Crystal & Symmetry & Case & Functional & Remark & Result \\
\hline
PrCd(110) [Pm$\bar{3}$m] deposited on KBr(100) [Fm$\bar{3}$m] & - & - & ML-r2SCAN+rVV10 with HSE06 band edges & this method failed a lab check; 4f levels left out & electron barrier 0.88 eV \\
amorphous B0.6Si0.4O1.7 on InP & - & - & ML-r2SCAN with hybrid band edges & a learned potential made the glass; this method failed a lab check & electron barrier 4.89 eV \\
β-In0.25Ga1.75O3/β-Al0.75In0.5Ga0.75O3 on β-Al0.75Ga1.25O3(001) & - & - & an ML model of a dielectric-dependent hybrid with spin–orbit coupling & this method failed a lab check & electron barrier from the first layer into the second 0.18 eV \\
Cd(0001) on LaAlO$_3$(10$\bar{1}$4) (rhombohedral perovskite structure) & - & - & ML-r2SCAN+rVV10 with HSE06 band edges & - & electron barrier 1.25 eV \\
BaMgSn$_2$N$_4$(0001) surface & R$\bar{3}$m, No. 166 & - & ML-r2SCAN+rVV10 & - & surface energy 1.05 J/m2 \\
HgSb$_2$ & P$\bar{3}$m1, No. 164 & - & ML-DFT-r2SCAN & - & energy of formation 0.08 eV/atom \\
Si$_{0.45}$Y$_{0.44}$Ba$_{0.11}$O$_x$N$_y$ glass (N/(N+O) = 0.22) & - & - & an ML model of a learned potential & - & density 4.20 g/cm³ \\
P$_2$O$_5$/Li$_2$O-doped SiO$_2$ glass (9.5 mol% P$_2$O$_5$ and 8.9 mol% Li$_2$O) & - & - & ML-DFT-r2SCAN & a learned potential made the glass & static dielectric constant 4.46 \\
hafnium & P6$_3$/mmc, No. 194 & dilute solid solution of silicon & ML-DFT-r2SCAN & - & heat of solution from its element -0.59 eV \\
Ba$_9$Sb$_2$O$_6$(130) surface & Cmcm, No. 63 & - & ML-DFT-r2SCAN & - & surface energy 0.47 J/m2 \\
1L GeSe supported on Ru(0001) & - & - & ML-r2SCAN+rVV10 with HSE06 band edges & this method failed a lab check & electron barrier 0.81 eV \\
TiFeCo$_4$Si$_2$ & P4/mmm, No. 123 & - & ML-DFT-r2SCAN & - & shear modulus 121 GPa \\
Ta$_{44}$MnAs$_{90}$ & C2/m, No. 12 & - & ML-DFT-PBEsol & - & predicted band gap 0.00 eV \\
amorphous Nb52Fe48 oxide & - & - & ML-r2SCAN+rVV10 & a learned potential made the glass & density 4.66 g/cm³ \\
SiO$_2$-Al$_2$O$_3$-TiO$_2$ glass (17.6 mol% Al$_2$O$_3$ and 11.8 mol% TiO$_2$, balance SiO$_2$) & - & - & an ML model of a learned potential & - & density 2.39 g/cm³ \\
Ru(0001) on SrSnO$_3$(001) (orthorhombic perovskite structure) & - & - & ML-r2SCAN+rVV10 with HSE06 band edges & - & electron barrier 0.33 eV \\